# Predictions of a model fitted to DFT for real and hypothetical materials

With ML-r2SCAN+rVV10, we obtain for monolayer BiOI on Rh(111) a unrelaxed work of separation of 0.8 J/m².

Calculations on Ba7AgSb2Cd2 [No. 139] with ML-r2SCAN+rVV10 yield a bulk modulus of 23 GPa.

Calculations on the (001) Li4PdMnO6 surface [No. 5] with ML-r2SCAN+rVV10 yield a surface energy of 1.3 J/m².

With ML-DFT-HSE06, we obtain for Ba4GaSbO8 [R3] an electronic permittivity of 3.6.

Calculations on Nd7YTe4O24 [No. 11] with ML-r2SCANh yield a static dielectric constant of 15.

With ML-DFT-r2SCAN, we obtain for BaPt(PO4)2 [C2/m] a shear modulus of 41 GPa.

Calculations on the VB/AlGaN2(10-10) interface with ML-r2SCAN with HSE06 band edges (remark: this method failed a lab check) yield an electron barrier of 1.7 eV.

Calculations on Ba2TiO4 [No. 91] with ML-DFT-r2SCAN yield a mean lattice thermal conductivity with one isotope of each element at 300 K by the Boltzmann equation in r2SCAN of 1.8 W/(m K).

Calculations on InIr/Al2O3 with ML-DFT-r2SCAN (remark: a learned potential made the glass; this method failed a lab check) yield an effective work function of 4.2 eV.

With ML-DFT-r2SCAN, we obtain for CsH [No. 225] a static dielectric constant of 9.

Calculations on Er substituting for Cd (Er_{Cd}) in wurtz-stannite Ag2CdGeS4 with ML-DFT-HSE06 (remark: further charges may be stable; 4f levels left out) yield a transition level above valence band (+1/0) of 1.8 eV.

Calculations on C2/c Ta2O5(110) on P63/mmc Li3As(0001) with ML-r2SCAN+rVV10 (remark: this method failed a lab check) yield a work of separation of 1.5 J/m².

With ML-DFT-r2SCAN, we obtain for amorphous Co63B16Zr12Fe9 (remark: a learned potential made the glass) a formation energy of -0.1 eV/atom.

Calculations on NbTi5N4 [No. 12] with ML-DFT-r2SCAN yield a predicted band gap of 0.0 eV.

With ML-DFT-r2SCAN, we obtain for the (100) Cs2NaVO4 surface [No. 36] (from the bulk band edges) an ionization potential of 4.5 eV.

Calculations on KNaV2W2O12 [No. 1] with ML-DFT-r2SCAN yield a mean electron effective mass of 3 electron masses.